Output of a DFT surrogate for known or invented materials

We ran ML-r2SCAN+rVV10 on CsH<sub>2</sub>I in Pmmn and found that its estimated least direct gap with spin-orbit coupling is 4.64 eV. When Ca<sub>3</sub>SSe<sub>3</sub> in R-3 is calculated with ML-r2SCAN, the distance to the next conduction band is 0.26 eV. When La<sub>7</sub>ScIn<sub>5</sub> in P-62m is calculated with ML-r2SCAN, the zero point energy is 16.1 meV/atom. We ran ML-r2SCAN on CaPt<sub>3</sub>Al<sub>2</sub> in Imma and found that its longitudinal sound speed is 4.76 km/s.